Surrogate-model predictions for possibly hypothetical materials:

[ML-r2SCAN+rVV10 with HSE06 band edges] Al3Sc(111) on Li2O(111) (antifluorite structure): electron barrier = 4.6 eV